Estimates for ideal, clean interfaces

Within ML-r2SCAN+rVV10, YSi(010) on top of Ti5Si3(10-10) is found to have a work of separation per unit area of 2.74 J/m2.

YPt2(110) on top of NdRhO3(100) was studied in ML-r2SCAN+rVV10 (remark: this method failed a lab check: work of separation), where its work of separation per unit area equals 3.51 J/m2.

Within ML-r2SCAN+rVV10, V6C5(0001) on top of TmTl(111) is found to have a work of separation per unit area of 3.29 J/m2.

Cu3Al(001) on top of Li2S(111) was studied in ML-r2SCAN+rVV10 (remark: this method failed a lab check: work of separation), where its work of separation per unit area equals 0.65 J/m2.

Within ML-r2SCAN+rVV10, Er(10-10) on top of HoMg(110) is found to have a work of separation per unit area of 2.04 J/m2.

BaSnO3(110) on top of Au2O3(110) was studied in ML-r2SCAN+rVV10, where its work of separation per unit area equals 2.26 J/m2.

Na(110) on LiNbO3(11−20) (lithium niobate structure) was studied in ML-r2SCAN+rVV10 (remark: this method failed a lab check: a work of adhesion's change between two substrates), where its interface separation energy equals 0.99 J/m2.

Hf5Si3(10-11) on top of DyCl3(010) was studied in ML-r2SCAN+rVV10 (remark: this method failed a lab check: work of separation), where its work of separation per unit area equals 1.29 J/m2.

Within ML-r2SCAN+rVV10, MgMoO4(110) on top of MgH2(101) is found to have a work of separation per unit area of 0.64 J/m2.

Nb(110) on top of PdF4(100) was studied in ML-r2SCAN+rVV10 (remark: this method failed a lab check: work of separation), where its work of separation per unit area equals 7.1 J/m2.

Within ML-r2SCAN+rVV10, ZrN(100) on top of polar orthorhombic ZrO2(100) (remark: this method failed a lab check: work of separation) is found to have a work of separation per unit area of 1.97 J/m2.

Within ML-r2SCAN+rVV10, Cr3Si(100) on top of TiAl(110) is found to have a work of separation per unit area of 3.8 J/m2.

Within ML-r2SCAN+rVV10, VN(100) on top of Co2FeAl(111) is found to have a work of separation per unit area of 3.48 J/m2.

ErMg(110) on top of Be(10-10) was studied in ML-r2SCAN+rVV10, where its work of separation per unit area equals 2.61 J/m2.

Sn(110) on top of SrTe(100) was studied in ML-r2SCAN+rVV10 (remark: this method failed a lab check: work of separation), where its work of separation per unit area equals 0.46 J/m2.

P42/mnm IrO2(101) on Fm-3m Cu(100) was studied in ML-r2SCAN+rVV10, where its work of separation per unit area equals 2.37 J/m2.